# Estimates from a network trained on simulations for materials that may not exist (not calculations)

[ML-r²SCAN+rVV10 with HSE06 band edges] F-43m InSb(110) on P3221 SiO2(01-11): valence-band offset (film minus the substrate) = 4.09 eV
[ML-r²SCAN] A15 W, dilute limit of Ge doping: enthalpy of dissolution of the solute from its elemental form = 0.83 eV
[ML-r²SCAN+rVV10] amorphous GeO2-doped HfO2 (20 mol% GeO2) (remark: a learned potential made the glass): formation energy = -3.32 eV/atom
[ML-r²SCAN+rVV10] amorphous As74Zn17Te9 oxide (remark: a learned potential made the glass): volumetric mass density = 4.50 g cm⁻³
[ML-r²SCAN with HSE06's shift] amorphous La77Zr23 oxynitride with 24% N (remark: a learned potential made the glass; this method failed a lab check): estimated Tauc gap energy ET = 3.22 eV
[an ML model of a dielectric-dependent hybrid+SOC] KTaO3/PbZr0.75Sn0.25O3 heterojunction on PrScO3(001) (remark: this method failed a lab check): conduction-band offset (second layer minus the first layer) = 0.36 eV
[ML-HSE] Ru2S6Ta in C2/m: estimated bandgap = 0.00 eV
[ML-r²SCAN] AlGa2 in Pnma, (100) facet: work function = 4.25 eV
[ML-r²SCAN] BaSr2Sc2Si2Se10 in P212121, at 300 K: phonon thermal conductivity of the isotopically pure crystal = 0.63 W/m-K
[ML-r²SCAN] Ba2Sc2Se5 in Cmcm: hole effective mass = 0.68 mₑ
[ML-r²SCAN] Ag2BaPt in Cmcm: E_form = -0.38 eV/atom
[ML-r²SCAN+rVV10] AuCaCr in Pnma, (001) facet: work function = 3.11 eV
[ML-r²SCAN+rVV10 with HSE06 band edges] cubic CdSe(110)/TiO2(112) (I4_1/amd) stack: valence-band offset (film minus the substrate) = 2.38 eV
[ML-r²SCAN] ZrBe3Cd4Sn8P16 in I-4: shear modulus G = 33.3 GPa
[ML-r²SCAN] amorphous Si37Hf33Al30 oxynitride with 10% N (remark: a learned potential made the glass): εs = 9.8
[ML-r²SCAN+rVV10] Br2H14N2Pb8 in P1: hole effective mass = 0.70 mₑ
[ML-r²SCAN, quasi-harmonic to first order] Au12Ca6Ni8Pd3Rh4 in Fmmm: average linear CTE at 300 K (r2SCAN) = 13.2 10⁻⁶/K
[ML-r²SCAN+rVV10 with HSE06 band edges] trigonal Si3N4(10-10)/monoclinic SrSiO3(100) stack, coincidence cell 3: valence-band offset (film minus the substrate) = 2.01 eV
[ML-r²SCAN+rVV10 with HSE06 band edges] 1L h-BN supported on Sc(0001) (remark: this method failed a lab check): n-SBH = 1.57 eV
[ML-r²SCAN+U+rVV10] Ba4Mn9CrBr2O15 in P-1, at 300 K: phonon thermal conductivity of the isotopically pure crystal = 1.70 W/m-K
[an ML model of a learned potential] amorphous Ge27Si12As16S37Se8: volumetric mass density = 3.28 g cm⁻³
[ML-r²SCAN] amorphous Y39Si33Al28 oxynitride with 16% N (remark: a learned potential made the glass): εs = 11.6
[ML-HSE] Mg9Si2Sn4Zn3 in P-3m1: estimated bandgap = 0.00 eV
[ML-r²SCAN] FeHf15N8 in Imm2: estimated bandgap = 0.00 eV